Crystal; Space group; System; Theory; Remark; Result
Ti2HfPd (210) surface; Fm-3m; -; ML-DFT (r2SCAN); -; work function 3.73 eV
orthorhombic FeSe2(101)/tetragonal CuBSe2(101) interface; -; -; ML-r2SCAN+rVV10 with HSE06 band edges; -; valence offset (film less substrate) -0.21 eV
Hf4C3S; R-3m; -; ML-DFT (r2SCAN); -; plasma frequency 3.87 eV
LiCu(SeO4)F; C2/c; -; ML-DFT (r2SCAN); -; bulk modulus 58 GPa
trigonal CuScS2(11-20)/cubic PbSe(111) interface; -; -; ML-r2SCAN+rVV10 with HSE06 band edges; -; valence offset (film less substrate) -0.68 eV
interface of In0.75Ga0.25As with In0.0625Al0.9375As0.5625Sb0.4375, coherently strained to (001)-oriented InP; -; -; ML-HSE06 + spin-orbit coupling; this method failed a lab check; hole barrier from the first layer into the second 0.10 eV
Ge(H2PO4)2·2H2O; P21/c; -; ML-r2SCAN+U+rVV10; without LO-TO splitting; highest zone-center phonon 3600 cm-1
amorphous Al66Si34 oxynitride with 28% N; -; -; an ML model of a learned potential; -; density 2.85 g/cm³
Ga2Sn4TeSe; R3m; -; ML-DFT (r2SCAN); -; bulk modulus 35.1 GPa
AgAs2O6; C2/m; -; ML-DFT (r2SCAN); -; electronic permittivity by r2SCAN 6.51
P4/mbm Hf3Si2(110) on P-4m2 Si3Ge(210) [diamond structure (310)], fit 4; -; -; ML-r2SCAN+rVV10; this method failed a lab check; work of separation 3.53 J/m²
SnSb2Te4 (10-110) surface; R-3m; from the bulk band edges; ML-r2SCAN+rVV10; -; ionization potential 4.43 eV